Learned estimates of DFT results

SrNi2(AsO4)2 (I41cd) by ML-DFT-r2SCAN (remark: without LO-TO splitting) => ω_max(Γ) 898 cm^-1
Ca3ScRhO6 (P212121) by ML-DFT-HSE06 (remark: without LO-TO splitting) => ω_max(Γ) 665 cm^-1
C12H19NO4 (P21) by ML-r²SCANh (remark: without LO-TO splitting) => ω_max(Γ) 3233 cm^-1
KGe2(AsO4)3 (R-3) by ML-DFT-r2SCAN (remark: without LO-TO splitting) => ω_max(Γ) 994 cm^-1
NiTa2O6 (Pbcn) by ML-DFT-r2SCAN (remark: without LO-TO splitting) => ω_max(Γ) 892 cm^-1
C12H25NO5 (P1) by ML-r²SCAN+rVV10 (remark: without LO-TO splitting) => ω_max(Γ) 3193 cm^-1
Dy3CoGaO7 (P63) by ML-DFT-r2SCAN (remark: without LO-TO splitting) => ω_max(Γ) 713 cm^-1
YBi3O6 (P21/m) by ML-DFT-r2SCAN (remark: without LO-TO splitting) => ω_max(Γ) 576 cm^-1